Estimated by a model fitted to DFT

Calculations on Fm-3m Pt(100) on Im-3m V(100) with estimated r²SCAN+rVV10 yield a work of separation per unit area of 5.7 J m-2. With estimated r²SCAN+rVV10, we obtain for a film of WC(10-10) [P-6m2] on IrO2(101) [P42/mnm] a work of separation per unit area of 3.2 J m-2. With estimated r²SCAN+rVV10, we obtain for Fd-3m TiW(110) [bcc (110)] on F-43m CdSe(110) (remark: this method failed a lab check: work of separation) a work of separation per unit area of 2.2 J m-2. With estimated r²SCAN+rVV10, we obtain for a film of CoSn2(100) [I4/mcm] on RuAs2(001) [Pnnm] (remark: this method failed a lab check: work of separation) a work of separation per unit area of 2 J m-2. Calculations on I4/m Ti5Te4(110) on P63/mmc SrAgP(10-12) with estimated r²SCAN+rVV10 (remark: this method failed a lab check: work of separation) yield a work of separation per unit area of 0.9 J m-2. With estimated r²SCAN+rVV10, we obtain for a film of Na(110) [Im-3m] on PtGe(001) [Pnma] a work of separation per unit area of 1.6 J m-2. Calculations on the B-ended Mo2B(001)/Hf(0001) interface with estimated r²SCAN+rVV10 (remark: this method has passed no lab check, and failed one on pairs that react) yield an interface separation energy of 4.8 J m-2. With estimated r²SCAN+rVV10, we obtain for a film of MoP(10-10) [P-6m2] on AgInTe2(001) [I-42d] (remark: this method failed a lab check: work of separation) a work of separation per unit area of 1 J m-2. With estimated r²SCAN+rVV10, we obtain for the PdSi(011)/Ga(010) interface (remark: this method has passed no lab check, and failed one on pairs that react) an interface separation energy of 2 J m-2. With estimated r²SCAN+rVV10, we obtain for Pmmn CuTe(001) on P63/mmc Ti2GaN(0001) a work of separation per unit area of 2.2 J m-2. Calculations on a film of TiC(100) [Fm-3m] on GeTe(111) [Fm-3m] with estimated r²SCAN+rVV10 (remark: this method failed a lab check: work of separation) yield a work of separation per unit area of 0.8 J m-2. Calculations on a film of TiAl(001) [P4/mmm] on TiO(20-1) [C2/m] with estimated r²SCAN+rVV10 yield a work of separation per unit area of 3.2 J m-2. Calculations on I4/mmm NbPd3(112) on Fd-3m HfW2(110) with estimated r²SCAN+rVV10 yield a work of separation per unit area of 4.4 J m-2. With estimated r²SCAN+rVV10, we obtain for a film of FeNi3(110) [Pm-3m] on TaN(10-11) [P-6m2] a work of separation per unit area of 4.2 J m-2. Calculations on a film of BaTiF6(10-10) [R-3m] on CdUO4(010) [Cmmm] with estimated r²SCAN+rVV10 yield a work of separation per unit area of 0.5 J m-2. With estimated r²SCAN+rVV10, we obtain for P6/mmm YB2(11-20) on F-43m AlP(110) (remark: this method failed a lab check: work of separation) a work of separation per unit area of 2.3 J m-2. Calculations on a film of Nb2Se3(10-1) [P21/m] on Hf2S(0001) [P63/mmc] with estimated r²SCAN+rVV10 yield a work of separation per unit area of 2.8 J m-2. Calculations on P-3m1 Sc2C(0001) on Fm-3m VN(100) with estimated r²SCAN+rVV10 yield a work of separation per unit area of 3.2 J m-2. Calculations on a film of TiRu(100) [Pm-3m] on IrGe(001) [Pnma] with estimated r²SCAN+rVV10 yield a work of separation per unit area of 4.4 J m-2. With estimated r²SCAN+rVV10, we obtain for a film of SrHg(110) [Pm-3m] on PrH2(110) [Fm-3m] a work of separation per unit area of 1.3 J m-2. With estimated r²SCAN+rVV10, we obtain for P4/mmm NbIr(110) on F-43m ScNiSb(100) (remark: this method failed a lab check: work of separation) a work of separation per unit area of 3.3 J m-2. With estimated r²SCAN+rVV10, we obtain for the MoSi2(110)/Y(0001) interface (remark: this method has passed no lab check, and failed one on pairs that react) an interface separation energy of 3.1 J m-2. Calculations on a film of AuSn(0001) [P63/mmc] on Hf3Al3C5(0001) [P63/mmc] with estimated r²SCAN+rVV10 yield a work of separation per unit area of 2.5 J m-2. Calculations on P4/mmm TaRu(110) on Fm-3m Ag(100) with estimated r²SCAN+rVV10 yield a work of separation per unit area of 2.9 J m-2. Calculations on a film of Co(111) [Fm-3m] on ZrNi3(0001) [P63/mmc] with estimated r²SCAN+rVV10 yield a work of separation per unit area of 4.1 J m-2. With estimated r²SCAN+rVV10, we obtain for a film of Ir(111) [Fm-3m] on Li3Sb(100) [Fm-3m] (remark: this method failed a lab check: work of separation) a work of separation per unit area of 2.3 J m-2. With estimated r²SCAN+rVV10, we obtain for the MgB2(10−11)/Sc(0001) interface (remark: this method has passed no lab check, and failed one on pairs that react) an interface separation energy of 3.6 J m-2. With estimated r²SCAN+rVV10, we obtain for a film of SrHg(100) [Pm-3m] on Gd2BiO2(001) [I4/mmm] a work of separation per unit area of 2.6 J m-2. With estimated r²SCAN+rVV10, we obtain for a film of CaF2(111) [Fm-3m] on GeSb2Te4(0001) [R-3m] a work of separation per unit area of 0.2 J m-2. With estimated r²SCAN+rVV10, we obtain for a film of PtCoO2(01-12) [R-3m] on Rh(111) [Fm-3m] a work of separation per unit area of 2.9 J m-2. Calculations on a film of Co(0001) [P63/mmc] on LaCu2(10-11) [P6/mmm] with estimated r²SCAN+rVV10 yield a work of separation per unit area of 3.1 J m-2. Calculations on a film of Mo2B(001) [I4/mcm] on InTe(100) [Fm-3m] with estimated r²SCAN+rVV10 yield a work of separation per unit area of 2.5 J m-2.